Within ML-r2SCAN meta-GGA, In3 Pd2 Ti3 (space group P-62m) is found to have a bulk modulus of 120 GPa.
Cl4 Fe1 Mn1 (space group R-3m) was studied in ML-r²SCAN+U+rVV10, where its mean electron effective mass equals 4.2 m_e.
In0.8125Ga0.1875As/In0.75Ga0.25As0.875P0.125 on InP(001) was studied in ML-HSE06 + spin-orbit coupling (remark: this method failed a lab check), where its hole barrier from the first layer into the second equals 0.09 eV.
O23 S2 Sn2 Tb2 W3 Y6 (space group P1) was studied in ML-r2SCAN meta-GGA (remark: without LO-TO splitting), where its highest zone-center phonon frequency equals 864 cm-1.
amorphous In0.5Mg0.5O0.76N0.33 on 4H-SiC was studied in ML-r²SCAN with hybrid band edges (remark: a learned potential made the glass; this method failed a lab check), where its electron barrier equals -1.85 eV.
Within ML-r2SCAN meta-GGA, Li2RuF6 (space group P-31m) is found to have a predicted band gap of 0.61 eV.
Within ML-r²SCAN with HSE06's shift, a-Se-Al-Lu (15 at.% Al and 3 at.% Lu, balance Se) (remark: a learned potential made the glass; this method failed a lab check) is found to have a predicted Tauc gap of 1.46 eV.
Mg3Zr9Mn2NbPt (space group P31m) was studied in ML-r2SCAN meta-GGA, where its plasma frequency equals 1.86 eV.
Within ML-r²SCAN+U, the (01-1) surface of MgV2O4 (space group P1) is found to have a surface energy of 1.48 J/m2.
rhombohedral barium hexafluorosilicate (11-20) covered by rhombohedral antimony telluride (0001) was studied in ML-r²SCAN+rVV10 with HSE06 band edges, where its valence offset (film less substrate) equals 5.57 eV.
Within ML-r2SCAN meta-GGA, Fe1 I1 O6 Ra1 (space group P312) is found to have an electronic permittivity of 3.77.
Within ML-r²SCAN+rVV10 with HSE06 band edges, Na incorporated on the Be sublattice (Na_Be) in Be1 Se2 Zn1 (space group I-42d) (remark: further charges may be stable) is found to have a transition level above valence band (0/-1) of 0.40 eV.
ML gallium(II) sulfide on a tantalum diselenide electrode was studied in ML-r²SCAN+rVV10 with HSE06 band edges (remark: this method failed a lab check), where its electron barrier equals 1.95 eV.
Within ML-HSE06 hybrid DFT, YO(IO3) (space group Pcca) is found to have an electronic permittivity of 3.79.
Fe incorporated on the Zn sublattice (Fe_Zn) in Mg1 Se4 Zn3 (space group I-42m) was studied in ML-r²SCAN with HSE06 band edges (remark: further charges may be stable), where its transition level above valence band (+1/0) equals 0.77 eV.
the ML molybdenum ditelluride–Al0.9Ho0.1O1.5 interface was studied in ML-r²SCAN with hybrid band edges (remark: a learned potential made the glass; this method failed a lab check; 4f levels left out), where its electron barrier equals 1.66 eV.